# Estimates from a network trained on simulations for possibly hypothetical materials (not calculations)

ML-r2SCAN with HSE06 band edges run on Y3FeO6 in R-3, Fe vacancy, in the growth that favours it most (remark: further charges may be stable) finished: ΔHf (EF = E_VBM + Eg/2) = 2.66 eV
an ML model of the study of a defect (r2SCAN, against HSE06's band edges) run on scheelite ErVO4, antimony interstitial (Sb_i) (remark: further charges may be stable) finished: E_f(defect) at EF = (EV + EC)/2 for the most favorable chemical potentials = 3.24 eV
ML-r2SCAN with HSE06 band edges run on SrZr(PO4)2 in P-1, #2, niobium incorporated on the zirconium sublattice (Nb_Zr), optimal growth conditions for forming the defect (remark: further charges may be stable) finished: ΔHf (EF = E_VBM + Eg/2) = 0.67 eV
an ML model of the study of a defect (r2SCAN, against HSE06's band edges) run on ZnBeTe2 (zinc beryllium telluride) in Pmc2_1, #26, manganese interstitial (Mn_i) (remark: further charges may be stable) finished: E_f(defect) at EF = (EV + EC)/2 for the most favorable chemical potentials = 2.52 eV
an ML model of the study of a defect (r2SCAN+rVV10, against HSE06's band edges) run on Tl5Nb2S4Cl9 in Immm, #71, hydrogen interstitial (H_i) (remark: further charges may be stable) finished: E_f(defect) at EF = (EV + EC)/2 for the most favorable chemical potentials = 1.34 eV
ML-r2SCAN with HSE06 band edges run on NiTe2O5 in Pbcn, #60, carbon incorporated on the oxygen sublattice (C_O), optimal growth conditions for forming the defect (remark: further charges may be stable) finished: ΔHf (EF = E_VBM + Eg/2) = 5.71 eV
ML-r2SCAN with HSE06 band edges run on SiC in R3m, Al on Si's site, in the growth that favours it most (remark: further charges may be stable) finished: ΔHf (EF = E_VBM + Eg/2) = 0.78 eV
an ML model of the study of a defect (r2SCAN, against HSE06's band edges) run on SiTeO4 in P2/c, #13, boron incorporated on the silicon sublattice (B_Si) (remark: further charges may be stable) finished: E_f(defect) at EF = (EV + EC)/2 for the most favorable chemical potentials = 0.42 eV
ML-r2SCAN+rVV10 with HSE06 band edges run on LaYTe3 (lanthanum yttrium telluride) in Cmcm, #63, hydrogen interstitial (H_i), optimal growth conditions for forming the defect (remark: further charges may be stable) finished: ΔHf (EF = E_VBM + Eg/2) = 1.52 eV
ML-r2SCAN with HSE06 band edges run on Ca2Ge7O16 in P-4b2, N on O's site, in the growth that favours it most (remark: further charges may be stable) finished: ΔHf (EF = E_VBM + Eg/2) = 2.73 eV
ML-r2SCAN+rVV10 with HSE06 band edges run on Ba2LuInTe5 in Cmc21, Te vacancy, in the growth that favours it most (remark: further charges may be stable) finished: ΔHf (EF = E_VBM + Eg/2) = 1.37 eV
ML-r2SCAN with HSE06 band edges run on Ag2Cd3SiSe6 in Cc, #9, silicon-on-selenium antisite (Si_Se), optimal growth conditions for forming the defect (remark: further charges may be stable) finished: ΔHf (EF = E_VBM + Eg/2) = 2.95 eV